Surrogate-model predictions

| Formula | Symmetry | System | Method | Remark | Trap level E_t − E_v (−2/−3) [eV] |
|---|---|---|---|---|---|
| monoclinic hafnium oxide | P2_1/c | tungsten–lithium defect pair (W(Hf)–Li(i)) | estimated HSE06 hybrid DFT | shallow levels aren't counted | 5.55 |